| crystal | space group | method | Young's modulus (Y) [GPa] |
|---|---|---|---|
| trigonal AlLaO6Se | P-31c | ML-r2SCAN+rVV10 | 183 |